Compound  Space group  Case  Method  Defect formation energy [eV]
Zn2Co2CuAg3S6  R-3m  neutral Co vacancy, Co-rich  ML-r2SCAN+rVV10  1.63
Bi1 Ca5 Si2  I4/mcm  V<sub>Bi</sub><sup>×</sup> defect, μ_Bi at the Bi-rich limit  ML-r2SCAN  3.61
Na1 Ni2 Rb1 Te4  Ama2  V<sub>Ni</sub><sup>×</sup> defect, μ_Ni at the Ni-rich limit  ML-r2SCAN+rVV10  0.79
cubic AlF<sub>3</sub>  -  V<sub>F</sub><sup>×</sup> defect, μ_F at the F-rich limit  ML-r2SCAN  7.29
Li1 N2 Ti3  P6<sub>3</sub>/mmc  V<sub>N</sub><sup>×</sup> defect, μ_N at the N-rich limit  ML-r2SCAN  4.14
Al1 Ca1 Ga1 Se4  I-4  V<sub>Ga</sub><sup>×</sup> defect, μ_Ga at the Ga-rich limit  ML-r2SCAN  4.05
Sr4NbRu6O20  P4/mmm  neutral O vacancy, O-rich  ML-r2SCAN  2.40
La2 N1 Pd1 Ru1  P4/mmm  V<sub>N</sub><sup>×</sup> defect, μ_N at the N-rich limit  ML-r2SCAN  3.09
Cu1 Li1 Se4 Ta2  P6<sub>3</sub>/mmc  V<sub>Ta</sub><sup>×</sup> defect, μ_Ta at the Ta-rich limit  ML-r2SCAN+rVV10  2.88
Mg2Hg2S3Se  C2/m  neutral S vacancy, S-rich  ML-r2SCAN  1.72
Fe4 Li1 N4  P-43m  V<sub>N</sub><sup>×</sup> defect, μ_N at the N-rich limit  ML-r2SCAN  1.06
SrTi5O11  P21/c  neutral O vacancy, O-rich  ML-r2SCAN  5.08
Ag7 Pt5  Pm  V<sub>Pt</sub><sup>×</sup> defect, μ_Pt at the Pt-rich limit  ML-r2SCAN  0.68
Ba1 Ca2 F1 Ga1 O4  I4/mcm  V<sub>O</sub><sup>×</sup> defect, μ_O at the O-rich limit  ML-r2SCAN  5.11
Ti5Mn4Ag  F-43m  neutral Mn vacancy, Mn-rich  ML-r2SCAN+rVV10  1.55
Ga4 Ni3 Se3 Sn2 Te7  Pm  V<sub>Ga</sub><sup>×</sup> defect, μ_Ga at the Ga-rich limit  ML-r2SCAN+rVV10  1.53
BaAg2SiS4  I-42m  neutral Ba vacancy, Ba-rich  ML-r2SCAN  5.64
B2 Ba3 N4  Pm-3m  V<sub>N</sub><sup>×</sup> defect, μ_N at the N-rich limit  ML-r2SCAN+rVV10  3.64
ScGa(AsO4)2  C2/m  neutral O vacancy, O-rich  ML-HSE06  2.04
NaNiN  P63mc  neutral N vacancy, N-rich  ML-r2SCAN  1.84
Mg3 Ni1 O4  Cmmm  V<sub>O</sub><sup>×</sup> defect, μ_O at the O-rich limit  ML-r2SCAN+U  6.35
Wadsley–Roth Nb<sub>9</sub>VO<sub>25</sub>  -  Vac<sub>O</sub><sup>×</sup> defect, μ_O at the O-rich limit  ML-r2SCAN  3.83
AgInTe2  I-42d  neutral Ag vacancy, Ag-rich  ML-r2SCAN+rVV10  0.42
B2 N1 Ti4  C2/m  V<sub>N</sub><sup>×</sup> defect, μ_N at the N-rich limit  ML-r2SCAN  4.64